Surrogate-model predictions

TaSb2(10-1)/monoclinic MoTe2(001) interface / ML-predicted r2SCAN+rVV10 / ideal work of separation (W_sep) 0.34 J/m2
Cmcm ZrSi2(001) on P-31m BaSb2O6(11-20) / ML-predicted r2SCAN+rVV10 (remark: this method failed a lab check: work of separation) / ideal work of separation (W_sep) 2.66 J/m2